{"formula": "B1 Mg3 O3 Sb1 (11-28)", "sg": "P63/mmc", "xc": "ML-r²SCAN+rVV10", "surface energy [J/m2]": 1.08}
{"formula": "β-(AlxGa1−x)2O3 (x = 0.75)/β-AlInxGa1−xO3 (x = 0.5) interface (substrate: β-AlGaO3(010))", "xc": "an ML model of a dielectric-dependent hybrid + SOC", "remark": "this method failed a lab check", "electron barrier from the first layer into the second [eV]": -1.63}
{"formula": "Ta2Ge3O11", "sg": "Pmmn", "xc": "ML-DFT (r2SCAN)", "remark": "without LO-TO splitting", "highest zone-center phonon [cm-1]": 958}
{"formula": "Cd1 Se2 Zn1", "sg": "Pmn21", "xc": "ML-r²SCAN+rVV10", "shear modulus [GPa]": 20.1}
{"formula": "As2 Ba3 O18 P4", "sg": "P-31m", "case": "interstitial As", "xc": "ML-r²SCAN with HSE06 band edges", "remark": "further charges may be stable", "transition level above valence band (+1/0) [eV]": 3.77}
{"formula": "Na2BaPu2O7", "sg": "I4/mmm", "xc": "ML-DFT (r2SCAN)", "remark": "without LO-TO splitting", "highest zone-center phonon [cm-1]": 671}
{"formula": "a-Al2O3 with an Ag3Pt overlayer, with 7 interfacial O atoms per nm²", "xc": "ML-DFT (r2SCAN)", "remark": "a learned potential made the glass", "unrelaxed work of separation [J/m²]": 2.36}
{"formula": "O6 Sb1 Sr2 V1", "sg": "Cmc21", "case": "calculated at 300 K", "xc": "ML-DFT (r2SCAN)", "isotopically pure lattice thermal conductivity [W/(m K)]": 1.90}
{"formula": "B1 Ca1 O4 Y1", "sg": "Pnma", "case": "Ca interstitial migration, ion charge: 2, path: the easiest", "xc": "ML-r²SCAN on a learned potential's paths", "migration barrier [eV]": 0.50}
{"formula": "Hf1 Li2 S5 Sr2 (10-1)", "sg": "C2/m", "xc": "ML-DFT (r2SCAN)", "ionization potential [eV]": 5.26}
{"formula": "Zr3GaN", "sg": "Cmcm", "case": "(100) surface", "xc": "an ML model of the study of adsorption in HSE06 (starting from r²SCAN's structures)", "adsorption energy of N by HSE06 [eV]": -2.37}
{"formula": "Ga2 Ni1 Zr1 (021)", "sg": "Cmcm", "xc": "ML-DFT (r2SCAN)", "surface energy [J/m2]": 1.75}